Estimated by a model fitted to DFT

SiC (100) (F-43m)/cubic BN (110) stack
functional: ML-predicted r²SCAN+rVV10
ideal work of separation: 2.19 J m-2

orthorhombic PtSi (011)/cubic Rb2TeCl6 (100) stack
functional: ML-predicted r²SCAN+rVV10
remark: this method failed a lab check: work of separation
ideal work of separation: 0.46 J m-2

cubic CoSi (100)/hexagonal Pm (0001) stack
functional: ML-predicted r²SCAN+rVV10
ideal work of separation: 3.4 J m-2

tetragonal TaNi2 (110)/hexagonal CuS (0001) stack
functional: ML-predicted r²SCAN+rVV10
ideal work of separation: 2.81 J m-2

cubic Al (111)/triclinic In4Sn3O12 (001) stack
functional: ML-predicted r²SCAN+rVV10
remark: this method failed a lab check: work of separation
ideal work of separation: 2.44 J m-2

Ga (010)/PbWO4 (101) interface
functional: ML-predicted r²SCAN+rVV10
remark: this method failed a lab check: a work of adhesion's change between two substrates
ideal work of separation: 0.51 J m-2

Ni (001)/K-terminated KMgF3 (001) interface
functional: ML-predicted r²SCAN+rVV10
remark: this method failed a lab check: a work of adhesion's change between two substrates
ideal work of separation: 0.36 J m-2

tetragonal CdAs2 (110)/tetragonal La2Pd2O5 (110) stack
functional: ML-predicted r²SCAN+rVV10
ideal work of separation: 0.99 J m-2

orthorhombic YCuS2 (100)/orthorhombic Cu2HgSiS4 (010) stack
functional: ML-predicted r²SCAN+rVV10
ideal work of separation: 0.71 J m-2

cubic LuMg (100)/cubic BN (100) stack
functional: ML-predicted r²SCAN+rVV10
remark: this method failed a lab check: work of separation
ideal work of separation: 5.15 J m-2

Cd (0001)/AlF3 (01−12) interface
functional: ML-predicted r²SCAN+rVV10
remark: this method failed a lab check: a work of adhesion's change between two substrates
ideal work of separation: 0.26 J m-2

rhombohedral PtCoO2 (01-12)/monoclinic BaBiO3 (10-1) stack
functional: ML-predicted r²SCAN+rVV10
remark: this method failed a lab check: work of separation
ideal work of separation: 1.67 J m-2

trigonal Ti2O (0001)/cubic Cu2O (111) stack
functional: ML-predicted r²SCAN+rVV10
remark: this method failed a lab check: work of separation
ideal work of separation: 5.57 J m-2

Cmcm ZrSi(001) on P63/mmc Pt2B(0001)
functional: ML-predicted r²SCAN+rVV10
ideal work of separation: 3.75 J m-2

Ca(111) on Li2CO3(001) (zabuyelite structure)
functional: ML-predicted r²SCAN+rVV10
remark: this method failed a lab check: a work of adhesion's change between two substrates
ideal work of separation: 0.49 J m-2

Pm-3m PrMg(111) on P4/mmm TaRu(110)
functional: ML-predicted r²SCAN+rVV10
ideal work of separation: 2.9 J m-2

cubic HoHg (111)/monoclinic NbAs2 (20-1) stack
functional: ML-predicted r²SCAN+rVV10
ideal work of separation: 2.56 J m-2

W (110)/IrO2 (101) interface
functional: ML-predicted r²SCAN+rVV10
remark: this method has passed no lab check, and failed one on pairs that react
ideal work of separation: 5.03 J m-2

tetragonal ScVO4 (110)/monoclinic LaNbO4 (010) stack
functional: ML-predicted r²SCAN+rVV10
ideal work of separation: 1.05 J m-2

Mo(110) on VB(111) (CrB structure)
functional: ML-predicted r²SCAN+rVV10
remark: this method has passed no lab check, and failed one on pairs that react
ideal work of separation: 5.2 J m-2

Pm-3m FeCo(110) on I-42m Ag2BaGeS4(110)
functional: ML-predicted r²SCAN+rVV10
remark: this method failed a lab check: work of separation
ideal work of separation: 1.7 J m-2

cubic CaO (100)/tetragonal BaWO4 (001) stack
functional: ML-predicted r²SCAN+rVV10
ideal work of separation: 0.53 J m-2

cubic C (100)/hexagonal Sc2O2S (0001) stack
functional: ML-predicted r²SCAN+rVV10
ideal work of separation: 2.18 J m-2

orthorhombic VB (010)/cubic GaN (110) stack
functional: ML-predicted r²SCAN+rVV10
remark: this method failed a lab check: work of separation
ideal work of separation: 3.66 J m-2